Approximate values: calculated results with some random noise added.

The approximate r2SCAN with HSE06 band edges functional places the barrier height Φ_Bn for InP(001) with a Ni3Sn4 overlayer (remark: this method failed its lab check) at about 0.43 eV.
Using approximate r2SCAN with HSE06 band edges, we find that the barrier height Φ_Bn for H-terminated diamond(110) with an Yb3Si5 overlayer (remark: this method failed its lab check) is 4.2 eV.
The approximate r2SCAN+rVV10 with HSE06 band edges prediction for the barrier height Φ_Bn of the LaSe(100) (Fm-3m)/SiGe(110) (F-43m) interface (remark: this method failed a lab check: a barrier's change between two metals on one substrate) is 1.20 eV.
Q: What is the approximate r2SCAN+rVV10 with HSE06 band edges barrier height Φ_Bn for the ZrTe(10-10) (P-6m2)/CaGa4O7(110) (C2/c) interface (remark: this method failed a lab check: a barrier's change between two metals on one substrate)? A: 1.54 eV.
In approximate r2SCAN+rVV10 with HSE06 band edges, the barrier height Φ_Bn associated with Pt(111)/MgSiN2(100) is about 3.75 eV.
Here the barrier height Φ_Bn for AlGaN2(000-1) with a La overlayer (remark: this method failed its lab check) is given by approximate r2SCAN with HSE06 band edges as 1.7 eV.
We report the approximate r2SCAN with HSE06 band edges barrier height Φ_Bn for Si(001) with a NiSi overlayer, with C segregation (remark: this method failed its lab check) as about 0.73 eV.
The barrier height Φ_Bn obtained with approximate r2SCAN+rVV10 with HSE06 band edges for the LaTe(100) (Fm-3m)/Cu2ZnGeS4(001) (I-42m) interface (remark: this method failed a lab check: a barrier's change between two metals on one substrate) is about 0.6 eV.
For the InSb/Hf0.9Mg0.1O1.9 interface (remark: a learned potential made the glass; this method failed its lab check), the conduction band offset (Hf0.9Mg0.1O1.9 relative to InSb) expected from approximate r2SCAN with hybrid band edges is 3.10 eV.
The approximate r2SCAN+rVV10 with HSE06 band edges value of the barrier height Φ_Bn for the WSi2(001) (I4/mmm)/BaS3(001) (P-42_1m) interface (remark: this method failed a lab check: a barrier's change between two metals on one substrate) is 0.5 eV.
If you need the barrier height Φ_Bn for Si(110) with an α-FeSi2 overlayer, with H segregation (remark: this method failed its lab check), approximate r2SCAN with HSE06 band edges gives 0.23 eV.
Turning to InAlP2(110) with a Sc2Pt overlayer (remark: this method failed its lab check), the approximate r2SCAN with HSE06 band edges barrier height Φ_Bn amounts to 0.75 eV.
For the conduction band offset (Ti0.8La0.2O1.9 relative to 4H-SiC) of amorphous Ti0.8La0.2O1.9 on 4H-SiC (remark: a learned potential made the glass; this method failed a lab check: barrier for electrons), approximate r2SCAN with hybrid band edges yields -0.63 eV.
Within approximate r2SCAN+rVV10 with HSE06 band edges, the barrier height Φ_Bn for the Lu(10-11) (P6_3/mmc)/Y2SiO5(10-1) (C2/c) interface (remark: this method failed a lab check: a barrier's change between two metals on one substrate) comes to about 1.80 eV.
The entry for 4H-SiC(0001) with an In overlayer (remark: this method failed its lab check) records the approximate r2SCAN with HSE06 band edges barrier height Φ_Bn as about 1.22 eV.
With approximate r2SCAN with HSE06 band edges, the barrier height Φ_Bn for AlP(110) with a TaNi2 overlayer (remark: this method failed its lab check) is 0.8 eV.
Question: For Mo(110)/CaWO4(112), what is the barrier height Φ_Bn in approximate r2SCAN+rVV10 with HSE06 band edges? Answer: about 1.15 eV.
